Properties predicted by machine learning for materials that may not exist (not simulated directly)

compound  symmetry  functional  result
CuYLa  I4mm  ML-r²SCAN  ρ$_{0λ}$ along the best axis 13.5 ×10⁻¹⁶ Ω m²
WYGdO$_6$  Pna2$_1$  ML-HSE  min(E$_{non}$-FM) − E$_{FM}$ -1 meV per magnetic atom
Al$_2$Ru$_2$FeMn  P4/mmm  ML-r²SCAN  saturation magnetisation μ_0M_s 0.003 T
orthorhombic LuLaO$_3$  -  ML-r²SCAN  F$_{vib}$(600 K) -95 meV atom⁻¹